Surrogate-model predictions

With estimated r²SCAN+rVV10, we obtain for P2_1/m NbSe3(001) on Fd-3m Ti2C(110) a separation work of 3.68 J/m2.